Estimates, from a fitted model

# ML-estimated static dielectric constant; ML-estimated heat of formation [eV per atom]; ML-estimated coefficient of thermal conductivity [W/(m K)]
Ca3LaNb3O12 is 34 -3.29 1.30
Cs3AsS3 is 7.8 -1.16 0.57
PdSb2S4 is 32 -0.35 1.97
SmTiNbO6 is 34 -3.35 2.05
Li6Sn3SeO8 is 12 -2.02 2.63
cubic Al0.96In0.04P (#216) is 10 -0.78 30.5
B2BrLaO4 is 9 -2.94 4.03
SiBi2O4 is 32 -1.92 2.01
ZnCl is 7.5 -1.16 2.77
tetragonal Bi0.12Y0.88VO4 (#141) is 13 -3.05 6.9
Rb2PtCl4 is 4.9 -1.58 0.91
HoO3Tb is 20 -3.87 2.33
Tb3Pr4In3Se2O13 is 18 -3.12 3.07
tetragonal La2Sr0.3Ca0.7Cu2O6.03 (#139) is 34 -2.63 2.82
Ba1.92Nd0.04Ce0.04MgGe1.9Si0.1O7 is 9 -2.77 1.95
Ba2PtS4 is 13 -1.52 1.28
Sr3Nb2CuS9 is 17 -1.56 0.92
ErTiNbO6 is 26 -3.36 2.16
Sm1.75CuBi0.25O4 is 24 -2.74 2.35
Ga0.99Fe0.01HO2 is 12 -1.81 6.0
Ba2AlTa0.1Nb0.9Mo0.02O6.06 is 23 -3.32 3.68
YSnF3 is 17 -3.25 7.5
Sb3CO6F4 is 12 -1.82 1.38
BaLi2Si0.75Sn0.25S4 is 10 -1.57 1.69
RbNb3(SeO6)2 is 32 -2.15 1.63
Sr3MgO4 is 13 -3.04 3.80
tetragonal CeTeF (#129) is 16 -2.94 2.08
Ca2CdSi2O7 is 11 -3.04 2.48
SrHf0.1Ti0.9O3 is 270 -3.48 6.6
SrLa2Ca3O10 is 16 -2.90 1.84
Nd2S2O9 is 11 -2.72 2.52
KVZnO4 is 7.7 -2.28 1.99